Estimated by a model fitted to DFT

{"compound": "α-Al2O3", "space_group": "R-3c", "system": "Fe occupying one Al site adjacent to substitutional Ti on the Al site", "method": "ML-estimated HSE06", "remark": "shallow levels aren't counted", "-2/-3 level relative to the VBM [eV]": 7.8}
{"compound": "monoclinic HfO2", "system": "nearest-neighbor pair of an extra, interstitial potassium atom and a niobium atom occupying a hafnium site", "method": "ML-estimated HSE06", "remark": "shallow levels aren't counted", "transition level above valence band (+2/+1) [eV]": 3.5}
{"compound": "HfSiO4", "space_group": "I41/amd", "system": "beryllium replacing a silicon atom next to an extra, interstitial fluorine atom", "method": "ML-estimated HSE06", "remark": "shallow levels aren't counted", "transition level above valence band (0/-1) [eV]": 1.39}
{"compound": "β-Si3N4", "system": "Ga on Si's site next to a vacancy of Si", "method": "ML-HSE06", "remark": "shallow levels aren't counted", "transition level above valence band (-2/-3) [eV]": 2.26}
{"compound": "m-ZrO2", "system": "Mo_Zr substitution next to W on the Zr site", "method": "ML-estimated HSE06", "remark": "shallow levels aren't counted", "+1/0 ionization level above the VBM [eV]": 3.55}
{"compound": "rock-salt MgO", "system": "nearest-neighbor pair of substitutional S on the O sublattice and substitutional Ga on the O sublattice", "method": "estimated HSE06", "remark": "shallow levels aren't counted", "transition level above valence band (+5/+3) [eV]": 1.34}
{"compound": "zinc-blende CdTe", "system": "C in place of one Cd atom paired with I in place of one Te atom", "method": "ML-estimated HSE06", "remark": "shallow levels aren't counted", "+3/+1 ionization level above the VBM [eV]": 0.33}
{"compound": "β-Ga2O3", "space_group": "C2/m", "system": "Mo at a site normally held by Ga directly beside the K_Ga substitutional defect", "method": "surrogate HSE06", "remark": "shallow levels aren't counted", "(+2/+1) level measured from the valence band maximum [eV]": 0.64}
{"compound": "diamond cubic Si", "space_group": "Fd-3m", "system": "interstitial Cu next to interstitial Na", "method": "ML-HSE06", "remark": "shallow levels aren't counted", "energy of the +2/+1 transition above the valence band top [eV]": 0.63}
{"compound": "zinc-blende GaP", "system": "interstitial C next to interstitial Mn", "method": "estimated HSE06", "remark": "shallow levels aren't counted", "transition level above valence band (0/-1) [eV]": 1.39}
{"compound": "wurtzite ZnO", "system": "Cu on Zn's site next to Se on O's site", "method": "surrogate HSE06", "remark": "shallow levels aren't counted", "transition level above valence band (+2/+1) [eV]": 0.17}
{"compound": "hexagonal GaN", "system": "one Mn atom in place of a host Ga atom and substitutional La on the Ga site on neighbouring sites", "method": "ML-estimated HSE06", "remark": "shallow levels aren't counted", "0/-1 ionization level above the VBM [eV]": 1.84}
{"compound": "litharge-type SnO", "system": "K_Sn-Te_O pair", "method": "estimated HSE06", "remark": "shallow levels aren't counted", "+1/0 thermodynamic level (from VBM) [eV]": 0.31}
{"compound": "HfZrO4", "space_group": "Pc", "system": "S at a site normally held by O with an extra C atom between lattice sites as its nearest neighbour, an ordered alloy", "method": "ML-HSE06", "remark": "shallow levels aren't counted", "energy of the +8/+6 transition above the valence band top [eV]": 0.91}
{"compound": "diamond", "system": "interstitial Cu paired with a Cu atom at an interstitial site", "method": "surrogate HSE06", "remark": "shallow levels aren't counted", "position of the +1/0 level above the VBM [eV]": 2.27}
{"compound": "4H-SiC", "space_group": "P63mc", "system": "complex of platinum substituting for silicon and a Sc_Si substitution", "method": "ML-predicted HSE06", "remark": "shallow levels aren't counted", "+1/0 level, VBM-referenced [eV]": 0.42}
{"compound": "bixbyite Sc2O3", "system": "Li at a Sc site next to P replacing a Sc atom", "method": "ML-predicted HSE06", "remark": "shallow levels aren't counted", "ε(+2/0) − E_V [eV]": 0.91}
{"compound": "c-BN", "system": "single Mg atom replacing B and a single Se atom replacing N on neighbouring sites", "method": "surrogate HSE06", "remark": "shallow levels aren't counted", "transition level for +2/+1 relative to the VBM [eV]": 0.1}
{"compound": "zinc-blende ZnS", "space_group": "F-43m", "system": "substitutional Ca on the Zn sublattice paired with Sb substituting for Zn", "method": "surrogate HSE06", "remark": "shallow levels aren't counted", "0/-1 level, VBM-referenced [eV]": 2.57}
{"compound": "zinc-blende GaAs", "system": "Se on As's site next to Ti on Ga's site", "method": "ML-estimated HSE06", "remark": "shallow levels aren't counted", "position of the +1/0 level above the VBM [eV]": 1.33}
{"compound": "zinc-blende SiGe", "system": "first-neighbour pair formed by the Fe interstitial and Cr at an interstitial site, an ordered alloy", "method": "ML-estimated HSE06", "remark": "shallow levels aren't counted", "transition level above valence band (+2/+1) [eV]": 0.28}
{"compound": "bulk 2H-MoS2", "system": "one Si atom in place of a host S atom and a vacancy on the Mo sublattice side by side", "method": "ML-estimated HSE06", "remark": "shallow levels aren't counted", "-1/-2 level relative to the VBM [eV]": 1}
{"compound": "bixbyite In2O3", "system": "nearest-neighbor pair of a V_In vacancy and Y substituting for In", "method": "estimated HSE06", "remark": "shallow levels aren't counted", "transition level above valence band (+2/+1) [eV]": 0.57}
{"compound": "rutile SnO2", "system": "Ga_Sn-Na_Sn complex", "method": "estimated HSE06", "remark": "shallow levels aren't counted", "-2/-3 charge-state transition energy above the VBM [eV]": 1.87}
{"compound": "hexagonal La2O3", "space_group": "P-3m1", "system": "1NN complex of the Cu interstitial with the Si_La substitutional defect", "method": "ML-predicted HSE06", "remark": "shallow levels aren't counted", "+2/0 ionization level above the VBM [eV]": 4.18}
{"compound": "rhombohedral LaAlO3", "system": "1NN complex of a single Al interstitial with Ni at an interstitial site", "method": "ML-HSE06", "remark": "shallow levels aren't counted", "+5/+4 charge-state transition energy above the VBM [eV]": 1.73}
{"compound": "zinc-blende InP", "space_group": "F-43m", "system": "Ga on In's site next to a vacancy of In", "method": "ML-estimated HSE06", "remark": "shallow levels aren't counted", "transition level above valence band (-2/-3) [eV]": 1.05}
{"compound": "argutite (GeO2)", "system": "nearest-neighbour pair of an extra C atom between lattice sites and Sb substituting for Ge", "method": "ML-estimated HSE06", "remark": "shallow levels aren't counted", "energy of the +1/-1 transition above the valence band top [eV]": 3.74}
{"compound": "wurtzite AlN", "system": "1NN complex of Mn at a site normally held by Al with a single Li atom replacing Al", "method": "estimated HSE06", "remark": "shallow levels aren't counted", "transition level above valence band (-1/-2) [eV]": 2.42}
{"compound": "cubic Y2O3", "space_group": "Ia-3", "system": "Be on Y's site next to Sr on Y's site", "method": "ML-estimated HSE06", "remark": "shallow levels aren't counted", "+1/0 thermodynamic level (from VBM) [eV]": 0.8}
{"compound": "α-quartz SiO2", "system": "As on the Si sublattice in the first coordination shell of Na at an interstitial site", "method": "ML-predicted HSE06", "remark": "shallow levels aren't counted", "transition level above valence band (0/-2) [eV]": 7.19}
{"compound": "In0.5Ga0.5As, with In and Ga in alternate (001) planes (the real alloy is mostly random)", "system": "complex of an Ag_Ga substitution and Hf on the In site", "method": "surrogate HSE06", "remark": "shallow levels aren't counted", "thermodynamic charge transition level (0/-1) from the valence band [eV]": 0.17}